Predictions of a model fitted to DFT for real and hypothetical materials (not simulated directly)

Compound; Space group; Theory; Effective mass of electrons [m_0]
cesium manganese chloride (Cs3MnCl7); P4/mbm; ML-r²SCAN+U+rVV10; 6.0